Estimated by a model fitted to DFT

## Fm-3m ZrO2(110) on Ibam SiSe2(110)
ML-predicted r2SCAN+rVV10 results
work of separation: 0.3 J/m²

## Ni2Si(001) [Pnma] deposited on ZrSi2(010) [Cmcm]
ML-predicted r2SCAN+rVV10 results
work of separation: 4.2 J/m²

## NbGa3(101) [I4/mmm] deposited on ZrRu(100) [Pm-3m]
ML-predicted r2SCAN+rVV10 results
work of separation: 4.1 J/m²

## Pnma PtSi(101) on Im-3m Fe(110)
ML-predicted r2SCAN+rVV10 results
work of separation: 3.8 J/m²

## Au(110) [Fm-3m] deposited on Ni3C(01-12) [R-3c]
ML-predicted r2SCAN+rVV10 results
work of separation: 3.2 J/m²

## TaB2(0001) [P6/mmm] deposited on Co2FeAl(110) [Fm-3m]
ML-predicted r2SCAN+rVV10 results
work of separation: 5 J/m²

## Pd(110) [Fm-3m] deposited on SrHfO3(001) [Pnma]
ML-predicted r2SCAN+rVV10 results
remark: this method failed a lab check: work of separation
work of separation: 1.7 J/m²

## Rh(111) [Fm-3m] deposited on LaRh2(111) [Fd-3m]
ML-predicted r2SCAN+rVV10 results
work of separation: 3.6 J/m²

## Mo(100) [Im-3m] deposited on TiAl3(001) [I4/mmm]
ML-predicted r2SCAN+rVV10 results
work of separation: 4.2 J/m²

## Pnma Co2Si(100) on P63/mmc Ru(0001)
ML-predicted r2SCAN+rVV10 results
work of separation: 4.7 J/m²

## P63/mmc AlTi4N3(0001) on P63mc CdBr2(0001)
ML-predicted r2SCAN+rVV10 results
remark: this method failed a lab check: work of separation
work of separation: 1.6 J/m²

## ZnSiAs2(110) [I-42d] deposited on InGaP2(112) [P-4m2] [zincblende (110)]
ML-predicted r2SCAN+rVV10 results
work of separation: 1.8 J/m²

## NbTe4(100) [P4/mcc] deposited on Nb5B6(010) [Cmmm]
ML-predicted r2SCAN+rVV10 results
work of separation: 2.8 J/m²

## Pmmn Cu3Sn(100) on Immm Ti3B4(001)
ML-predicted r2SCAN+rVV10 results
work of separation: 2.8 J/m²

## P4/mmm TiAlN2(001) [rock salt (100)] on P63/mmc AgAlO2(10-10)
ML-predicted r2SCAN+rVV10 results
remark: this method failed a lab check: work of separation
work of separation: 2.1 J/m²

## NdCd(111) [Pm-3m] deposited on ZrNi3(0001) [P63/mmc]
ML-predicted r2SCAN+rVV10 results
work of separation: 3.2 J/m²

## TmAu(110) [Pm-3m] deposited on CuGaTe2(110) [I-42d]
ML-predicted r2SCAN+rVV10 results
remark: this method failed a lab check: work of separation
work of separation: 1.6 J/m²

## YSi2(001) [I41/amd] deposited on InGa3N4(010) [Cm] [wurtzite (11-20)]
ML-predicted r2SCAN+rVV10 results
remark: this method failed a lab check: work of separation
work of separation: 2 J/m²

## Pm-3m ScPd3(100) on F-43m SiGe(110)
ML-predicted r2SCAN+rVV10 results
remark: this method failed a lab check: work of separation
work of separation: 3.4 J/m²

## Fm-3m ErAs(100) on Im-3m Na(110)
ML-predicted r2SCAN+rVV10 results
work of separation: 0.7 J/m²

## P63/mmc Ru(10-10) on P-3m1 Tm2O2S(0001)
ML-predicted r2SCAN+rVV10 results
remark: this method failed a lab check: work of separation
work of separation: 1.9 J/m²

## C(0001) [P63/mmc] deposited on Te2SO7(010) [Pmn21]
ML-predicted r2SCAN+rVV10 results
remark: this method failed a lab check: work of separation
work of separation: 0.1 J/m²

## P63/mmc Co(0001) on R-3 CaSnF6(01-12)
ML-predicted r2SCAN+rVV10 results
remark: this method failed a lab check: work of separation
work of separation: 0.5 J/m²

## Ni3C(01-12) [R-3c] deposited on TiRu(100) [Pm-3m]
ML-predicted r2SCAN+rVV10 results
work of separation: 5 J/m²